Properties predicted by machine learning for possibly hypothetical materials (not first-principles results)

ML-r²SCAN gives AcMgPCl (space group P4/nmm) a sunlight absorbed by an opaque piece of 65 %. ML-r²SCAN gives Sr8Zn2B (space group C2/m) an absorption of a small sphere in water (700 to 1350 nm) of 9 μm²/μm³.